amorphous La24Sr18Te38Se20 / ML-r2SCAN+rVV10 (remark: a learned potential made the glass) / formation energy: -1.50 eV/atom
amorphous N77Ge23 oxide / ML-r2SCAN+rVV10 (remark: a learned potential made the glass) / formation energy: -1.20 eV/atom
amorphous Si54Ga25Ti21 oxide / ML-r2SCAN+rVV10 (remark: a learned potential made the glass) / formation energy: -2.79 eV/atom
amorphous Si0.49La0.32P0.19O1.431N0.336 / ML-r2SCAN+rVV10 (remark: a learned potential made the glass) / formation energy: -2.81 eV/atom
amorphous Ba76Si13Co11 oxide / ML-r2SCAN+rVV10 (remark: a learned potential made the glass) / formation energy: -2.90 eV/atom
amorphous Hf60Nb21Al19 oxide / ML-r2SCAN+rVV10 (remark: a learned potential made the glass) / formation energy: -3.45 eV/atom
amorphous Ti63Fe23P14 oxide / ML-r2SCAN+rVV10 (remark: a learned potential made the glass) / formation energy: -2.94 eV/atom
amorphous Co89Mg11 oxide / ML-r2SCAN+rVV10 (remark: a learned potential made the glass) / formation energy: -1.68 eV/atom
amorphous 51.2GeO2·25Al2O3·23.8SnO2 / ML-r2SCAN+rVV10 (remark: a learned potential made the glass) / formation energy: -2.24 eV/atom
amorphous Si0.91La0.09O0.878N0.718 / ML-r2SCAN+rVV10 (remark: a learned potential made the glass) / formation energy: -2.10 eV/atom
amorphous Si48N17H35 (at.%, mass density 2.561 g cm⁻³) / ML-r2SCAN+rVV10 (remark: a learned potential made the glass) / formation energy: -0.11 eV/atom
amorphous Hf0.77Si0.13Al0.1O0.121N1.22 / ML-r2SCAN+rVV10 (remark: a learned potential made the glass) / formation energy: -1.80 eV/atom
amorphous Ge49Si6Te24S21 / ML-r2SCAN+rVV10 (remark: a learned potential made the glass) / formation energy: -0.04 eV/atom
amorphous Al42H31N27 at 2.247 g/cm³ / ML-r2SCAN+rVV10 (remark: a learned potential made the glass) / formation energy: -1.16 eV/atom
amorphous Zr88Ni12 oxynitride with 25% N / ML-r2SCAN+rVV10 (remark: a learned potential made the glass) / formation energy: -2.97 eV/atom
amorphous Co73Zr22Cr5 / ML-DFT-r2SCAN (remark: a learned potential made the glass) / formation energy: 0.00 eV/atom